Estimates from a network trained on simulations.

With ML-DFT-r2SCAN, we obtain for Sc$_3$Fe$_3$InGe$_2$ in P-62m, hexagonal a predicted energy gap of 0.00 eV.
With ML-r²SCAN+rVV10 with HSE06 band edges, we obtain for Ti(0001) on SiC(10−10) (4H structure) an n-type SBH of 1.38 eV.
With ML-DFT-r2SCAN, we obtain for amorphous Si50Al34Y16 oxide (remark: a learned potential made the glass) a formation energy of -3.12 eV/atom.
With ML-DFT-r2SCAN, we obtain for the CaYNi$_4$In$_2$ (101) surface in Pmm2, orthorhombic an electron work function of 3.20 eV.
With an ML model of an optimally tuned hybrid with spin-orbit coupling, we obtain for Sr$_2$HO$_2$F$_3$ in C2/m, monoclinic a predicted energy gap of 8.78 eV.
With ML-DFT-r2SCAN, we obtain for Sc$_3$Al$_{16}$GaFe$_7$ in P4/mmm, tetragonal a B$_0$ of 109 GPa.
With ML-DFT-r2SCAN, we obtain for a neutral Cu vacancy defect (VCu) in Ti$_2$Cu$_9$Ga in P4/mmm, tetragonal (at the Cu-rich extreme) a defect formation enthalpy ΔH$_f$ of 0.92 eV.
With ML-r²SCAN+rVV10, we obtain for amorphous In$_{51}$As$_{49}$ (remark: a learned potential made the glass) a volumetric mass density of 6.28 g/cc.
With ML-DFT-HSE06, we obtain for PtBi2AlO6 in P-6m2 a predicted energy gap of 0.00 eV.
Calculations on amorphous 74.4TiO$_2$·11La$_2$O$_3$·5.2Ga$_2$O$_3$·9.3ZrO$_2$ with ML-r²SCAN+rVV10 (remark: a learned potential made the glass) yield a modulus of elasticity of 113 GPa.
With ML-DFT-r2SCAN, we obtain for K2TiSi3O9 in P63/m an effective mass of electrons of 6.0 m_e.
With ML-r²SCAN+U, we obtain for La$_3$ThZr$_3$Pt$_3$IO$_{18}$ in P1, triclinic an effective mass of a hole (m*$_h$) of 3.8 m_e.
With ML-DFT-HSE06, we obtain for RbBaTiTaO$_6$ in P4, tetragonal a high-frequency relative permittivity of 4.73.
With ML-DFT-HSE06, we obtain for Pb$_4$O(AsO$_4$)$_2$ in P2$_1$/c, monoclinic a predicted energy gap of 4.09 eV.
Calculations on the (100) surface of TlV3O8 in Cmcm with ML-DFT-r2SCAN yield a r2SCAN-calculated adsorption energy E$_{ads}$ for OH of 1.98 eV.
Calculations on the Ba$_2$ZrO$_4$ (001)/ZnGa$_2$Te$_4$ (100) interface with ML-r²SCAN+rVV10 with HSE06 band edges yield an E$_v$(Ba$_2$ZrO$_4$) - E$_v$(ZnGa$_2$Te$_4$) of 0.15 eV.